# Approximate values from a learned model for known or invented materials

When SrLa2O4 [Pnma] (at 300 K) is calculated with ML-r²SCAN, the κL is 1.71 W m⁻¹ K⁻¹.
We ran ML-r²SCAN on ScTlBi2Br6 [R-3, #148] and found that its non-SOC r2SCAN band gap is 2.33 eV.
When Sr5SiBi2 [Pnma, #62] is calculated with ML-r2SCAN+rVV10 shifted to the HSE06 gap, the long-wavelength birefringence is 0.164.
When MgF2 [P1, #1] is calculated with ML-r²SCAN, the effective mass of electrons along the crystallographic c axis is 0.54 m0.
When SrMn2P4O14 [P-1, #2] is calculated with ML-r2SCAN+U, the high-frequency edge of the phonon DOS is 1276 cm^-1.
We ran ML-r²SCAN on Al2InNiIr2Zr3 [Amm2, #38] and found that its real part of the relative permittivity at 633 nm is 5.1.
We ran ML-r2SCAN+U on VNi16Bi15O48 [P1, #1] and found that its modulus of elasticity is 154 GPa.
When Rh5HfSi3 [Amm2, #38] is calculated with ML-r²SCAN, the product of resistivity and mean free path is 24.9 ×10⁻¹⁶ Ω m².